Estimated by a model fitted to DFT

ML-HSE06 run on InGaZnO4 (P2/m), nearest-neighbor pair of substitutional Ga on the O sublattice and Be at an In site, an ordered alloy finished: stabilization energy of the pair in Be_In(-1) + Ga_O(+3) → Be_In–Ga_O(+2) = 2.91 eV